Machine-learning estimates, not calculations

Q: What does estimated HSE06 give for an empty As lattice site next to substitutional Se on the As site in zinc-blende AlAs in F-43m (remark: shallow levels aren't counted)?
A: The transition level above valence band (+2/0) is 0.92 eV.

Task: estimate the estimated HSE06 result for Nb at a Si site paired with an O atom at an interstitial site in α-quartz SiO2 in P3221.
Answer: neutral binding energy 2.94 eV

Task: estimate the ML-predicted r2SCAN result for Ta on interstitial sites, q = +1 in WSe2 in P63/mmc (bulk 2H).
Answer: rate-limiting migration barrier 1.53 eV

Task: estimate the ML-estimated r2SCAN result for Fe_W–V_W pair in W (bcc).
Answer: migration energy 1.88 eV

Task: estimate the ML-estimated HSE06 result for one Sn atom in place of a host Si atom immediately neighbouring one Sr atom in place of a host Hf atom in hafnon, HfSiO4.
Answer: binding energy of the complex formed via Sn_Si(0) + Sr_Hf(0) → Sn_Si–Sr_Hf(0) 0.16 eV

Task: estimate the ML-HSE06 result for the Zr_In substitutional defect next to one As atom in place of a host O atom in bixbyite In2O3.
Answer: binding energy (positive if they attract) (Fermi level at the host's own trapped hole's level) -1.47 eV

Q: What does ML-HSE06 give for a complex of H at an interstitial site and a single Sb atom replacing Si at nearest-neighbour separation in β-Si3N4 (remark: shallow levels aren't counted)?
A: The transition level above valence band (-2/-4) is 5.75 eV.

Task: estimate the ML-estimated r2SCAN result for Al atom at an interstitial site [-1] in bulk hexagonal BN.
Answer: activation energy for migration 0.45 eV

Task: estimate the ML-HSE06 result for the first-neighbour pair formed by a single S atom replacing O and an interstitial Cl atom in beta-Ga2O3 in C2/m.
Answer: pair binding energy (S_O(0) + Cl_i(+1) → S_O–Cl_i(+1)) 0.29 eV

Task: estimate the surrogate HSE06 result for the Be_Al-V_O complex in theta-Al2O3.
Answer: energy gain upon Be_Al(-1) + v_O(+2) → Be_Al–v_O(+1) 2.26 eV

Task: estimate the ML-estimated r2SCAN result for Ga-site Re with an adjacent Ga vacancy in charge state -1 in GaSb in F-43m (zinc-blende).
Answer: diffusion barrier 1.99 eV

Task: estimate the ML-predicted HSE06 result for an interstitial Ni atom in the first coordination shell of the Zn-on-Ga substitution in wurtzite GaN in P63mc.
Answer: complex binding energy, Zn_Ga(-1) + Ni_i(+2) → Zn_Ga–Ni_i(+1) 1.51 eV

Task: estimate the ML-HSE06 result for W on the Si site beside Pt substituting for Si in silicon.
Answer: neutral binding energy 1.55 eV

Q: What does ML-predicted HSE06 give for Hf on the W site next to Mg at a W site in tungstenite (WS2) in P63/mmc?
A: The fixed-charge binding energy (q = -3) is -0.27 eV.

Q: What does ML-predicted r2SCAN give for S migration by the vacancy mechanism in Cu in Fm-3m (fcc, on Cu's site, paired with a vacancy of Cu)?
A: The migration barrier is 0.77 eV.

Q: What does estimated r2SCAN give for Cr on interstitial sites in charge state +2 in orthorhombic YF3?
A: The migration barrier is 1.61 eV.